Lu2MgZrAs4 in I4/mmm, (100) surface
functional: ML-r2SCAN meta-GGA
work function: 4.23 eV